## In2Te3 (Imm2), (010) surface, from the bulk band edges
ML-r2SCAN+rVV10 results
VBM depth below vacuum: 5.18 eV

## (001)-oriented CdNa2GeO2Se2 surface (C2), from the bulk band edges
ML-HSE06 results
VBM depth below vacuum: 5.32 eV

## KVO3 (R-3m), (10-14) surface, from the bulk band edges
ML-r2SCAN results
VBM depth below vacuum: 6.99 eV

## (103)-oriented Mg3SeS2 surface (Immm), from the bulk band edges
ML-HSE06 results
VBM depth below vacuum: 5.63 eV

## (10-10)-oriented Ga3Ge2Te3As3I5 surface (P-3m1), from the bulk band edges
ML-HSE06 results
VBM depth below vacuum: 5.25 eV

## (100)-oriented FeCuPb2O3S surface (P4/nmm), from the bulk band edges
ML-r2SCAN results
VBM depth below vacuum: 4.36 eV

## (110)-oriented Sn2TlCl5 surface (I4/mcm), from the bulk band edges
ML-r2SCAN+rVV10 results
VBM depth below vacuum: 6.46 eV

## (0001)-oriented OYP2Se6 surface (P-31c), from the bulk band edges
ML-r2SCAN+rVV10 results
VBM depth below vacuum: 6.32 eV

## (001)-oriented stannite ZnAg2GeS4 surface, from the bulk band edges
ML-HSE06 results
VBM depth below vacuum: 5.44 eV

## (40-1)-oriented BaRb2P2O6 surface (C2/m), from the bulk band edges
ML-r2SCAN results
VBM depth below vacuum: 5.06 eV

## (001)-oriented WGd2O6 surface (P2/c), from the bulk band edges
ML-r2SCAN results
VBM depth below vacuum: 6.75 eV

## (01-1)-oriented Al8Mg8SbO8N7 surface (P1), from the bulk band edges
ML-HSE06 results
VBM depth below vacuum: 4.85 eV

## Li7SiH14N8 (Pmma), (012) surface, from the bulk band edges
ML-HSE06 results
VBM depth below vacuum: 4.64 eV

## (103)-oriented SnBeNa2S4 surface (I-4), from the bulk band edges
ML-r2SCAN+rVV10 results
VBM depth below vacuum: 6.24 eV

## (10-1)-oriented ordered GeTe0.5Se0.5 surface (P21/m), from the bulk band edges
ML-HSE06 results
VBM depth below vacuum: 4.59 eV

## (101)-oriented Lu2CaO4 surface (Pnma), from the bulk band edges
ML-r2SCAN results
VBM depth below vacuum: 5.70 eV